Estimated by a model fitted to DFT

Calculations on a hexagonal Tm(10-10)/tetragonal Cu2ZnGeSe4(001) stack with ML-r2SCAN+rVV10 (remark: this method failed a lab check: work of separation) yield a work of separation (WoS) of 2.9 J/m^2.
Calculations on a tetragonal CoPt(001)/cubic Si(110) stack with ML-r2SCAN+rVV10 (remark: this method failed a lab check: work of separation) yield a work of separation (WoS) of 4.7 J/m^2.
With ML-r2SCAN+rVV10, we obtain for a bcc Na(110)/hexagonal InN(11-20) stack (remark: this method failed a lab check: work of separation) a work of separation (WoS) of 1.2 J/m^2.
Calculations on P-3m1 BaMg2P2(0001) on Pm-3m TlBr(110) with ML-r2SCAN+rVV10 yield a work of separation (WoS) of 0.7 J/m^2.
Calculations on a L12 Ni3Si(100)/cubic MgAu(100) stack with ML-r2SCAN+rVV10 yield a work of separation (WoS) of 3.1 J/m^2.
With ML-r2SCAN+rVV10, we obtain for a tetragonal MnPd(101)/cubic Cu3NbS4(110) stack (remark: this method failed a lab check: work of separation) a work of separation (WoS) of 1.6 J/m^2.
Calculations on an orthorhombic PtGe(001)/tetragonal BaTiO3(100) stack with ML-r2SCAN+rVV10 (remark: this method failed a lab check: work of separation) yield a work of separation (WoS) of 1.3 J/m^2.
With ML-r2SCAN+rVV10, we obtain for a tetragonal YB4(001)/tetragonal Fe2B(001) stack a work of separation (WoS) of 4.6 J/m^2.